# Neural-network predictions for known or invented materials (not calculations)

ML-r²SCAN run on Ag with Zn in solid solution (500 K) finished: free energy of segregation to grain boundaries = -0.1 eV
ML-r²SCAN run on Al with Cl in solid solution (900 K) finished: free energy of segregation to grain boundaries = -1.4 eV
ML-r²SCAN run on Nb in Pd at 600 K finished: free energy of segregation to grain boundaries = -0.1 eV
ML-r²SCAN run on Ta with Pd in solid solution (400 K) finished: free energy of segregation to grain boundaries = -0.6 eV
ML-r²SCAN run on Au with Ba in solid solution (800 K) finished: free energy of segregation to grain boundaries = -1.6 eV
ML-r²SCAN run on H in Au at 800 K finished: free energy of segregation to grain boundaries = -0.1 eV
ML-r²SCAN run on Ni with I in solid solution (600 K) finished: free energy of segregation to grain boundaries = -1.3 eV
ML-r²SCAN run on Mo with P in solid solution (500 K) finished: free energy of segregation to grain boundaries = -1.8 eV
ML-r²SCAN run on Rh with C in solid solution (600 K) finished: free energy of segregation to grain boundaries = -0.8 eV
ML-r²SCAN run on Mg in Ir at 600 K finished: free energy of segregation to grain boundaries = -0.4 eV
ML-r²SCAN run on Ru with P in solid solution (800 K) finished: free energy of segregation to grain boundaries = -1.4 eV
ML-r²SCAN run on Ni with Ta in solid solution (850 K) finished: free energy of segregation to grain boundaries = -0.5 eV
ML-r²SCAN run on O in Cu at 650 K finished: free energy of segregation to grain boundaries = -0.8 eV
ML-r²SCAN run on W with Al in solid solution (750 K) finished: free energy of segregation to grain boundaries = -0.5 eV
ML-r²SCAN run on Cu with Bi in solid solution (850 K) finished: free energy of segregation to grain boundaries = -1.0 eV
ML-r²SCAN run on Mo with O in solid solution (550 K) finished: free energy of segregation to grain boundaries = -2.7 eV
ML-r²SCAN run on Pt with In in solid solution (550 K) finished: free energy of segregation to grain boundaries = -0.2 eV
ML-r²SCAN run on Al with Ru in solid solution (900 K) finished: free energy of segregation to grain boundaries = -0.5 eV
ML-r²SCAN run on P in Al at 550 K finished: free energy of segregation to grain boundaries = -0.6 eV
ML-r²SCAN run on La impurity in HCP Co at T = 600 K finished: free energy of segregation to grain boundaries = -1.8 eV
ML-r²SCAN run on Sr in Pd at 900 K finished: free energy of segregation to grain boundaries = -1.0 eV
ML-r²SCAN run on Tc impurity in HCP Co at T = 650 K finished: free energy of segregation to grain boundaries = -0.2 eV
ML-r²SCAN run on I in Rh at 800 K finished: free energy of segregation to grain boundaries = -1.3 eV
ML-r²SCAN run on Mo with P in solid solution (900 K) finished: free energy of segregation to grain boundaries = -1.8 eV